These calculated values have been blurred a little, so none is exact

compound & case & theory & remark & result \\
\hline
c-Si & Zn on Si's site next to a vacancy of Si & approximate HSE06 & - & -1/-2 thermodynamic level (from VBM) 0.54 eV \\
cuprite Cu2O & Cu vacancy & approximate HSE06 & the host may rearrange around v_Cu(0) & transition level above valence band (0/-1) -0.37 eV \\